Task: estimate the ML-r2SCAN+rVV10 with HSE06 band edges result for NdN (100) [Fm-3m] covered by La (100) [Fm-3m] (remark: this method failed a lab check; 4f levels left out).
Answer: electron barrier -0.5 eV

Task: estimate the ML-r2SCAN+rVV10 with HSE06 band edges result for HfSiO4 (110) [I4_1/amd] covered by ThGe (100) [Fm-3m] (remark: this method failed a lab check).
Answer: electron barrier 1.9 eV